A fitted model's guesses for known or invented materials (not calculations).

interface of GaP₀.₃₁₂₅As₀.₆₈₇₅ with In₀.₃₇₅Al₀.₃₁₂₅Ga₀.₃₁₂₅P, strained to GaAs (110) by ML-HSE06 with spin–orbit coupling (remark: this method failed a lab check) => band offset CBM(second layer) − CBM(first layer) 0.13 eV
TiIr₃/AlGaAs₂(001) stack by ML-r²SCAN with HSE06 band edges (remark: this method failed a lab check) => Schottky barrier Φn 0.86 eV
Sr3CoIrO6 [C2/c] by ML-r2SCAN => me* 12.0 m_e
amorphous Ga71Ta24Sc5 oxide by ML-r2SCAN (remark: a learned potential made the glass) => E_form -2.53 eV/atom
Cr₃Pt [Pm-3n], (100) slab by ML-r²SCAN+rVV10 => E_vac − EF 4.32 eV
CaYCuTe₃ [P2₁/m], (20-1) slab by ML-r²SCAN+rVV10 => ionization potential 4.73 eV
BaRbSe3 [Cmc21] by ML-r²SCAN+rVV10 => K0 22.3 GPa
BaGe₂O₅ [P-1] by ML-r2SCAN => shear modulus μ 49 GPa
interface of KNbO₃ with BiGa₀.₂₅Al₀.₇₅O₃, strained to AgTaO₃ (001) by an ML model of a dielectric-dependent hybrid with spin–orbit coupling (remark: this method failed a lab check) => band offset CBM(second layer) − CBM(first layer) 0.61 eV
ZnGeSb2 [P3], Sb and Ge on each other's sites, charge: 0 by ML-r2SCAN => ΔE for site exchange of a nearby atom pair 0.41 eV
C₇H₁₀N₂O [Pca2₁] by ML-r2SCAN => predicted band gap 3.82 eV
NiP/InP(001) stack by ML-r²SCAN with HSE06 band edges (remark: this method failed a lab check) => Schottky barrier Φn 0.41 eV
amorphous Ag46Te54 by ML-r²SCAN with HSE06's shift (remark: a learned potential made the glass; this method failed a lab check) => predicted Tauc optical gap 0.74 eV
FeAl₄ [I4/m], (310) slab by ML-r2SCAN => O adsorption energy (r2SCAN) -1.77 eV
Ni3P [P4/nmm], (001) surface by ML-r2SCAN => E_vac − EF 5.23 eV
Zr₂SnO₆ [P4₂/mnm], Sc substitutional on Zr by an ML model of the study of a defect (r²SCAN, against HSE06's band edges, with one trapped carrier's self-interaction removed) (remark: further charges may be stable) => defect formation energy at mid-gap under the most favorable growth conditions 0.13 eV
GeBeSe2 [Cm], at 300 K by ML-r2SCAN => isotopically pure lattice thermal conductivity 12.8 W/m-K
Re₃B₄ [P6₃/mmc], (0001) slab by ML-r2SCAN => E_vac − EF 4.42 eV
Zn₂Ti₃O₈ [P4₃32], V(O) migration, ion charge: -2, path: the easiest by ML-r²SCAN on a learned potential's paths => activation energy for migration 0.93 eV
amorphous Ge10Sb5Se85 by ML-r²SCAN+rVV10 (remark: a learned potential made the glass) => ρ 4.32 g/cm3
Re(0001)/KBr(001) (rock salt type) by ML-r²SCAN+rVV10 (remark: this method failed a lab check) => ideal work of separation 0.47 J/m²
interface of Mg₀.₅Hg₀.₅Se with MgTe₀.₅₆₂₅S₀.₄₃₇₅, strained to Zn₀.₄₃₇₅Cd₀.₅₆₂₅Se (110) by ML-HSE06 with spin–orbit coupling (remark: this method failed a lab check) => band offset VBM(first layer) − VBM(second layer) -0.12 eV
GeCo₅Se₈ [F-43m] by ML-r2SCAN => shear modulus μ 42.0 GPa
La₃ZnAlS₇ [P6₃], Li substitutional on Zn by ML-HSE06 (remark: further charges may be stable) => acceptor ionization energy (0/1−) 0.42 eV